Formula	Method	Remark	Young's modulus [GPa]
amorphous In₀.₄₁Hf₀.₃₁Sn₀.₂₈Ox	ML-r2SCAN+rVV10	a learned potential made the glass	124
amorphous Al₀.₅₂La₀.₃₆Ti₀.₁₂Ox	ML-r2SCAN+rVV10	a learned potential made the glass	100
amorphous K61Zn30Ca9 oxide	ML-r2SCAN+rVV10	a learned potential made the glass	35.2
amorphous Si86Nb14 oxynitride with 42% N	ML-r2SCAN+rVV10	a learned potential made the glass	134
Ta–Hf–B glass (46 at.% Ta, 34 at.% Hf and 20 at.% B)	ML-r2SCAN	a learned potential made the glass; the modulus is about 15% above a fully relaxed glass's	144
amorphous W–Ca–N (67 at.% W, 23 at.% Ca and 10 at.% N)	ML-r2SCAN	a learned potential made the glass; the modulus is about 15% above a fully relaxed glass's	93
amorphous Mg–C–O–H (60 at.% Mg, 26 at.% C, 7 at.% O and 7 at.% H, 2.242 g/cc)	ML-r2SCAN+rVV10	a learned potential made the glass	87
amorphous Si67Li14P12Mg7 oxide	ML-r2SCAN+rVV10	a learned potential made the glass	63